Estimates, from a fitted model

# ML-estimated thermal conductivity [W/(cm K)]; ML-estimated volume per atom [Å³ per atom]; ML-estimated bulk modulus [GPa]
ZnCl₂O₈ (#61) | 0.019 13.32 26.8
BiZr₂ | 0.09 23.4 94
SiAg2Se3 | 0.0022 24.0 46.8
LiSc₀.₈₄La₀.₁₆F₄ | 0.040 11.76 69
SeI | 0.010 35.6 9.6
Cs₀.₇Rb₀.₃AgTe | 0.0050 35.3 22.0
Li₀.₂₁Ag₀.₄₉CoO₂ | 0.054 10.41 152
Br₄Hf | 0.009 32.7 11.7
GeTe0.99S0.01 | 0.017 27.2 36.3
NaYbCl₄ | 0.012 26.2 23.5
Sr₃InAs₃ | 0.012 29.2 43.1
Ce₂Rh₂In | 0.069 22.3 91
Zn₀.₅₅Be₀.₄₅Se | 0.073 19.92 76
Zn₀.₀₄Pd₀.₉₆O₃ (#221) | 0.11 11.93 80
Tl₃SbSe₃ | 0.0032 29.5 19.2
Ca8Si3P5 | 0.026 24.1 53